ScPS has an ML-estimated highest phonon frequency of 410 cm-1 at room temperature.
RbCrTe2 has an ML-estimated highest phonon frequency of 210 cm-1 at room temperature.
AuTlC2N2 has an ML-estimated highest phonon frequency of 2100 cm-1 at room temperature.
Al3HoP4O16 has an ML-estimated highest phonon frequency of 1200 cm-1 at room temperature.
K6Br4O2 (P21/c) has an ML-estimated highest phonon frequency of 390 cm-1 at room temperature.
GdK3B2O6 has an ML-estimated highest phonon frequency of 1100 cm-1 at room temperature.